Estimates for ideal, clean interfaces

| Formula | Functional | Remark | Work of separation [J/m²] |
|---|---|---|---|
| fcc Ag (110)/tetragonal PtS (101) | ML-predicted r²SCAN+rVV10 | this method failed a lab check: work of separation | 1.49 |
| cubic GeTe (110)/tetragonal BiOI (001) | ML-predicted r²SCAN+rVV10 | - | 0.31 |
| monoclinic HfTe3 (001)/α-Po (100) | ML-predicted r²SCAN+rVV10 | - | 0.53 |
| hexagonal FeSn (0001)/hexagonal Hf3Al3C5 (0001) | ML-predicted r²SCAN+rVV10 | - | 2.52 |
| Fm-3m Pd(110) on Pnnm Pd2B(110) | ML-predicted r²SCAN+rVV10 | - | 3.28 |
| ε-Cu15Si4 (110)/cubic Rb2O (110) | ML-predicted r²SCAN+rVV10 | this method failed a lab check: work of separation | 1.48 |
| monoclinic HfS3 (001)/half-Heusler NbFeSb (110) | ML-predicted r²SCAN+rVV10 | - | 1.37 |
| cubic Cu3TaS4 (100)/tetragonal SrMoO4 (001) | ML-predicted r²SCAN+rVV10 | - | 0.75 |
| Cmcm YGe3(001) on P-3m1 Mg3Sb2(0001) | ML-predicted r²SCAN+rVV10 | this method failed a lab check: work of separation | 1.11 |
| Sr(001) on Al-ended Ti3AlC2(0001) (312 MAX structure) | ML-predicted r²SCAN+rVV10 | this method has passed no lab check, and failed one on pairs that react | 1.38 |
| Fm-3m ScS(100) on Pnma IrSi(011) | ML-predicted r²SCAN+rVV10 | - | 2.13 |
| Pb (111)–Ti-terminated Ti2GaC (0001) interface | ML-predicted r²SCAN+rVV10 | this method has passed no lab check, and failed one on pairs that react | 2.79 |
| hexagonal Mg (10-11)/hexagonal Ru (0001) | ML-predicted r²SCAN+rVV10 | - | 2.98 |
| bcc Nb (110)/cubic YIr2 (110) | ML-predicted r²SCAN+rVV10 | - | 4.75 |
| P213 RhSi(110) on F-43m BP(110) | ML-predicted r²SCAN+rVV10 | this method failed a lab check: work of separation | 2.3 |
| orthorhombic TiSi (001)/monoclinic TaTe2 (20-1) | ML-predicted r²SCAN+rVV10 | - | 1.29 |
| P63/mmc Zn(0001) on R-3m BaGeF6(10-10) | ML-predicted r²SCAN+rVV10 | this method failed a lab check: work of separation | 0.27 |
| cubic CdTe (110)/stannite Cu2CdSnTe4 (101) | ML-predicted r²SCAN+rVV10 | - | 0.5 |
| CrB-type NiB (010)/hexagonal VB2 (10-12) | ML-predicted r²SCAN+rVV10 | - | 4.08 |
| tetragonal Y2BiO2 (001)/cubic TlBr (110) | ML-predicted r²SCAN+rVV10 | this method failed a lab check: work of separation | 1.43 |
| hexagonal Mn5Ge3 (10-10)/CsCl-type TbZn (100) | ML-predicted r²SCAN+rVV10 | - | 3.07 |
| P-62m Pd2Si(0001) on P63/mmc C(0001) | ML-predicted r²SCAN+rVV10 | - | 0.54 |
| R32 Ni3S2(21-31) on Pnnm PtGe2(010) | ML-predicted r²SCAN+rVV10 | - | 1.2 |
| kagome CoSn (10-10)/cubic Ir (110) | ML-predicted r²SCAN+rVV10 | - | 4.19 |
| trigonal Ti3O (0001)/C15 MgCu2 (111) | ML-predicted r²SCAN+rVV10 | - | 4.27 |
| I41/amd Mo2N(101) on Pnma Ni2Si(001) | ML-predicted r²SCAN+rVV10 | - | 5.23 |
| α-Pt2Si (112)/CsCl-type LiTl (100) | ML-predicted r²SCAN+rVV10 | - | 2.41 |
| orthorhombic Ca3GeO (110)/cubic C (111) | ML-predicted r²SCAN+rVV10 | - | 2.66 |
| tetragonal MnO2 (110)/tetragonal Ba3TiS5 (001) | ML-predicted r²SCAN+rVV10 | - | 1.42 |
| hexagonal La (0001)/hexagonal TiB2 (0001) | ML-predicted r²SCAN+rVV10 | - | 4.22 |
| monoclinic TaSb2 (10-1)/fcc Ag (110) | ML-predicted r²SCAN+rVV10 | - | 1.34 |
| cubic SrS (100)/monoclinic BaBiO3 (10-1) | ML-predicted r²SCAN+rVV10 | - | 0.8 |